Surrogate-model predictions (not simulated directly):

ML-r2SCAN+rVV10 run on Pt9VCs7S15 (space group Fmmm, no. 69), temp. 300 K finished: lattice thermal conductivity κ_pure of isotopically pure material = 1.55 W m⁻¹ K⁻¹
ML-r²SCAN run on Cr3GaZn2Te8 (space group R-3m, no. 166), temp. 300 K finished: lattice thermal conductivity κ_pure of isotopically pure material = 5.6 W m⁻¹ K⁻¹
ML-r2SCAN+rVV10 run on Mg7Mn3Bi2S13 (space group R-3m), at 300 K finished: lattice thermal conductivity κ_pure of isotopically pure material = 2.63 W m⁻¹ K⁻¹
ML-r²SCAN run on Be2Lu2GeO7 (space group P-421m, no. 113) finished: isotope-pure κph at T = 300 K, averaged over directions (BTE, r2SCAN) = 4.1 W m⁻¹ K⁻¹